cubic Zn2Fe2CoCu [#223] was studied in ML-r²SCAN, where its unscreened plasma frequency equals 4.90 eV.
Within ML-r²SCAN, monoclinic Y5MgMnZn5In3 [#12] is found to have an unscreened plasma frequency of 2.26 eV.
Within ML-r2SCAN+rVV10, La2ThFeBi4 [P2/m] is found to have an unscreened plasma frequency of 1.88 eV.
Within ML-r²SCAN, Y2Cu2Ge [Immm] is found to have an unscreened plasma frequency of 3.66 eV.
Within ML-r²SCAN, rhombohedral Mn3Ni8Zn [#160] is found to have an unscreened plasma frequency of 4.24 eV.
Within an ML model of the bands' velocities (r2SCAN, with PBEsol's spin-orbit correction), orthorhombic Ca2TiIn4Ni [#63] is found to have an unscreened plasma frequency ωp from the r²SCAN functional of 2.56 eV.
Within ML-r²SCAN, Sc2Mn5SiB2 [Pbam] is found to have an unscreened plasma frequency of 2.29 eV.
Within ML-r²SCAN, orthorhombic Ag3Li2Zn3 [#71] is found to have an unscreened plasma frequency of 7.50 eV.